A fitted model's guesses for known or invented materials.

Calculations on Sr₅Y₄ in C2/m, monoclinic with ML-r²SCAN yield a bulk modulus B0 of 19.2 GPa. With ML-HSE06, on the structure from r2SCAN+rVV10, we obtain for Hf₄Zr₆Bi₁₀O₃₅ in R-3c, rhombohedral an optical dielectric constant ε∞ calculated with HSE06 of 5.35. Calculations on the (0001) surface plane of K₂LiAu₄ in R-3m, rhombohedral with ML-r2SCAN+rVV10 yield an E_surf of 0.24 J/m^2. With an ML model of a dielectric-dependent hybrid + SOC, we obtain for the PbZrₓHf₁₋ₓO₃ (x = 0.25)/PbSnO₃ heterojunction, coherently strained to (001)-oriented PbHfO₃ (remark: this method failed a lab check) a conduction band offset Ec(PbSnO₃) − Ec(PbZr₀.₂₅Hf₀.₇₅O₃) of -0.80 eV. With ML-r2SCAN+U, we obtain for Rb₃FeTe₄ in C2, monoclinic an effective hole mass of 2.08 m_e. Calculations on IrNi₆Zn in Fm-3m, cubic with ML-r²SCAN yield a formation energy per atom of -0.04 eV/atom. With ML-r²SCAN, we obtain for a-SiO₂/a-HfO₂ (oxide layer: 75% B + 25% Ra) (remark: a learned potential made the glass; this method failed a lab check; the HfO2 is largely crystalline) a threshold voltage shift ΔVth of -0.689 V. With ML-HSE06, we obtain for the (1 1 0) surface plane of Sr₅Ir₂O₁₀ in C222₁, orthorhombic (from the bulk band edges) an E_vac − E_VBM of 4.32 eV. With ML-r²SCAN, we obtain for La3Co2Ga3 in Cmcm a bulk modulus B0 of 57 GPa. With ML-G0W0 with spin-orbit coupling, we obtain for Ba6ZrO8 in I4132 a predicted band-gap energy of 4.49 eV. Calculations on the (102) surface of Rb2MgH4 in Pnma with ML-r²SCAN yield an E_surf of 0.26 J/m^2. Calculations on the (1 0 1) surface plane of TaMn₆Pd in I4/mmm, tetragonal with ML-r²SCAN yield a WF of 3.89 eV. Calculations on HfTi₃Nb₁₄Al in Immm, orthorhombic with ML-r²SCAN yield a bare plasma frequency ωpl of 3.91 eV. With ML-r2SCAN+rVV10, we obtain for bilayer Hf2AsSe2 (remark: this method failed a lab check) an energy per unit area required to separate the layers of 0.339 J/m^2. Calculations on Pm-3m FeNi3(100) on R-3m Bi2Te2S(0001) with ML-r2SCAN+rVV10 (remark: this method failed a lab check) yield a work per unit area to separate the interface into two free surfaces of 1.80 J/m^2. With ML-r2SCAN with HSE06 band edges, we obtain for La3Se4 on Si(111), with segregated S (remark: this method failed a lab check) a φBn of 0.34 eV. With ML-r2SCAN+rVV10, we obtain for BaYAuTe₃ in Pnma, orthorhombic an effective hole mass of 0.46 m_e. With ML-r2SCAN+rVV10, we obtain for the (0001) surface of Tl2MgTe2 in R-3m an E_vac − E_VBM of 3.45 eV. Calculations on CaPrZr₂HgF₁₅ in Cm, monoclinic with ML-r²SCAN yield a static dielectric constant of 9.7. Calculations on Sc5Bi3Se in P63/mcm with ML-r²SCAN yield a bare plasma frequency ωpl of 2.09 eV. Calculations on GaN (0001) covered by LuSi with ML-r2SCAN with HSE06 band edges (remark: this method failed a lab check) yield a φBn of 0.62 eV. Calculations on Mn12V3CoW2 in F-43m with ML-r²SCAN yield a formation energy per atom of 0.12 eV/atom. Calculations on a-Si₀.₅₈La₀.₄₂O₁.₃₇N₀.₂₈ with ML-HSE06 (remark: a learned potential made the glass) yield a predicted bandgap with tail states of 4.67 eV. With ML-r2SCAN+rVV10, quasi-harmonic to first order, we obtain for TlGeP2S6 in P-31c a mean linear thermal expansion coefficient at 300 K from r2SCAN of 18.3 10⁻⁶/K.